Calculated results with some random noise added

Crystal	Space group	System	Functional	Result
monoclinic HfO2	-	1NN complex of N substituting for O with an interstitial Li atom	approximate HSE06	ε(+2/0) referenced to the valence band edge 1.1 eV
beta-Si3N4	-	O at an interstitial site as a nearest neighbour of P on the Si sublattice	approximate HSE06	transition level below conduction band (0/-1) 4.1 eV
wurtzite ZnO	-	N at a site normally held by O as a nearest neighbour of a single F atom replacing O	approximate HSE06	neutral complex dissociation energy 1.54 eV
ZrO2	P21/c	Ag atom at an interstitial site [+1], monoclinic	approximate r2SCAN	hopping barrier for long-range diffusion (in all three dimensions) 2.39 eV